1. Nb2SiTe4 in P21/c, N on Te's site: ML-HSE06 (remark: further charges may be stable) (0/−) acceptor level below the conduction band 0.2 eV
2. Be2Sn2AsP3 in C2, Li atom occupying a Be lattice site (Li_Be): ML-r2SCAN with HSE06 band edges (remark: further charges may be stable) (0/−) acceptor level below the conduction band 1.5 eV
3. BaSe3 in P-421m, B atom occupying a Se lattice site (B_Se): ML-HSE06 (remark: further charges may be stable) (0/−) acceptor level below the conduction band 0.8 eV
4. Mg6Pd5O15 in C2, O vacancy (V_O): ML-HSE06 (remark: further charges may be stable) (0/−) acceptor level below the conduction band 0.7 eV
5. Ag2HgSiSe4 in Pmn21, Al atom occupying a Si lattice site (Al_Si): ML-HSE06 (remark: further charges may be stable) (0/−) acceptor level below the conduction band 1.0 eV
6. RuMo2Se4 in P-1, N atom occupying a Se lattice site (N_Se): ML-r2SCAN with HSE06 band edges (remark: further charges may be stable) (0/−) acceptor level below the conduction band 0.6 eV
7. CdAlSbTe in R3m, Sn on Sb's site: ML-DD-RSH-CAM (remark: further charges may be stable) (0/−) acceptor level below the conduction band 1.6 eV
8. Zn2GeSiP4 in I-4, Al atom occupying a Ge lattice site (Al_Ge): ML-r2SCAN with HSE06 band edges (remark: further charges may be stable) (0/−) acceptor level below the conduction band 1.8 eV
9. CrWO4 in C2/m, N atom occupying an O lattice site (N_O): ML-HSE06 (remark: further charges may be stable) (0/−) acceptor level below the conduction band 1.1 eV
10. Sr3V2O8 in R-3m, native O interstitial (O_i): ML-DD-RSH-CAM (remark: further charges may be stable) (0/−) acceptor level below the conduction band 2.8 eV
11. ordered ZnSe0.5S0.5 in R3m, Br atom occupying a S lattice site (Br_S): ML-HSE06 (remark: further charges may be stable) (0/−) acceptor level below the conduction band 0.0 eV
12. elpasolite Cs2NaErCl6, Sr atom occupying a Na lattice site (Sr_Na): ML-r2SCAN+rVV10 with HSE06 band edges (remark: further charges may be stable; 4f levels left out) (0/−) acceptor level below the conduction band 0.4 eV
13. Sr2PO3N in Pnma, C on O's site: ML-r2SCAN with HSE06 band edges (remark: further charges may be stable) (0/−) acceptor level below the conduction band 3.1 eV
14. ordered Ga0.5Al0.5P in P-4m2, Se atom occupying a P lattice site (Se_P): ML-r2SCAN with HSE06 band edges (remark: further charges may be stable) (0/−) acceptor level below the conduction band 0.0 eV
15. ZrBr2 in P21/m, Se atom occupying a Br lattice site (Se_Br): ML-HSE06 (remark: further charges may be stable) (0/−) acceptor level below the conduction band 0.2 eV
16. YBO2Se in Cmc21, Ga atom occupying a B lattice site (Ga_B): ML-HSE06 (remark: further charges may be stable) (0/−) acceptor level below the conduction band 0.7 eV